hexagonal YCu₅ (101̄0) covered by β-WP₂ (010), lattice match 2
functional: ML-r2SCAN+rVV10
work function difference (WP₂ minus YCu₅): 1.43 eV

NbRh2Ta (P4/mmm)
functional: ML-DFT-r2SCAN
L* (CIELAB colour): 82.1

IrCoTe₄ (No. 10)
functional: ML-DFT-r2SCAN
L* (CIELAB colour): 76.6

Sr₂NH₆ (No. 225)
functional: ML-DFT-r2SCAN
mean longitudinal optical phonon energy: 52.4 meV